Predictions of a model fitted to DFT.

Calculations on Li<sub>Hg</sub> in tetragonal LiHg<sub>2</sub>GaTe<sub>4</sub> (I-42m, #121) (in the growth that favours it most) with ML-r2SCAN with HSE06 band edges (remark: further charges may be stable) yield an energy of defect formation with the Fermi level at the gap centre of 0.17 eV. With ML-r2SCAN+rVV10, we obtain for amorphous Sn–Y–Si–O–N (27.7 at.% Sn, 7.5 at.% Y, 4.4 at.% Si, 30.2 at.% O and 30.2 at.% N) (remark: a learned potential made the glass) a Young's modulus (Y) of 115 GPa. Calculations on orthorhombic Y<sub>4</sub>Ga<sub>2</sub>O<sub>9</sub> (Pbcn, #60) with ML-DFT (r2SCAN) yield an estimated band gap E<sub>g</sub> of 4.42 eV. Calculations on Fe(110) on TiO2-terminated cubic perovskite-structured SrTiO<sub>3</sub>(001) with ML-r2SCAN+rVV10 with HSE06 band edges yield an electron barrier height of 0.23 eV. Calculations on V<sub>Nb</sub><sup>×</sup> in triclinic Hf<sub>3</sub>Nb<sub>7</sub>Cu<sub>7</sub>Si<sub>5</sub> (P-1, #2) (Nb-rich) with ML-DFT (r2SCAN) yield a defect formation enthalpy ΔH<sub>f</sub> of 2.76 eV. With ML-r2SCAN+rVV10, we obtain for monoclinic C<sub>15</sub>H<sub>11</sub>N<sub>3</sub>O<sub>3</sub> (Cc, #9) a hole mass of 9.1 m₀. With ML-DFT (r2SCAN), we obtain for the (100) surface of VTc4Co3 (I4/mcm) a workfunction of 4.54 eV. Calculations on cubic InPO<sub>3</sub>(221) (Pm-3m, #221) with ML-DFT-PBEsol yield a surface energy of 0.03 J m-2. Calculations on monoclinic Zn<sub>5</sub>Ni<sub>24</sub>FeO<sub>30</sub> (C2/m, #12) with ML-HSE06, on the structure from r2SCAN yield an electronic dielectric constant of 4.89. With ML-DFT (r2SCAN), we obtain for cubic CaYAuSn (F-43m, #216) a G-modulus of 27.7 GPa. Calculations on the HfTe<sub>2</sub>–1L-PtSe<sub>2</sub> interface with ML-r2SCAN+rVV10 with HSE06 band edges (remark: this method failed a lab check) yield an electron barrier height of 0.80 eV. With ML-DD-RSH-CAM, we obtain for W<sub>Ta</sub> in rhombohedral ordered LiTa<sub>0.5</sub>Nb<sub>0.5</sub>O<sub>3</sub> (R3, #146) (remark: further charges may be stable) a (0/+) level relative to the valence band maximum of 4.62 eV. With ML-r2SCAN with HSE06 band edges, we obtain for ZnO(000-1) covered by TaPd<sub>2</sub> (remark: this method failed a lab check) an electron barrier height of 0.37 eV. With ML-r2SCAN, quasi-harmonic to first order, we obtain for the Ce-Cu-Al compound CeCu₄Al₈ (#139) a mean linear thermal expansion coefficient at 300 K from r2SCAN of 14.0 ×10⁻⁶ K⁻¹. Calculations on hexagonal BeHfN<sub>2</sub>(10-10) (P6<sub>3</sub>mc, #186) with ML-DFT (r2SCAN) yield a valence band maximum below the vacuum level of 4.99 eV. Calculations on ScInTiO5 (P-1) with ML-DFT (r2SCAN) yield a formation energy per atom of -2.99 eV per atom.